Estimates from a network trained on simulations for possibly hypothetical materials:

At the ML-r2SCAN+rVV10 level, h-BN monolayer in contact with Ag(100) shows a unrelaxed work of separation of 0.39 J/m².
At the ML-DFT-PBEsol level, Y$_{4}$Ge$_{2}$N [I4/mmm, No. 139] shows a bulk modulus of 87 GPa.
According to ML-DFT-r2SCAN, KAg3S2 [P-42m] has a bulk modulus of 39.0 GPa.
At the ML-HSE06+SOC level, the InGaP (In fraction 0.4375)/Hg$_{0.5625}$Zn$_{0.125}$Mg$_{0.3125}$S$_{0.875}$Se$_{0.125}$ interface grown on GaAs(001) (remark: this method failed a lab check) shows an electron barrier from the first layer into the second of -0.97 eV.
At the ML-r2SCAN+rVV10 level, C$_{14}$H$_{18}$HgO$_{12}$S$_{2}$ [P$\bar{1}$, No. 2] shows a hole mass of 6.3 m_e.
At the ML-DFT-r2SCAN level, CsTaP2O8 [C2/m] shows a hole mass of 6.0 m_e.
At the ML-DFT-PBEsol level, KMgInAl$_{2}$P$_{4}$ [P3m1, No. 156] shows a bulk modulus of 54 GPa.
According to ML-DFT-r2SCAN, the (10-14) surface of Zr4W3Ti3Re2 [R-3m] has a surface energy of 2.62 J/m2.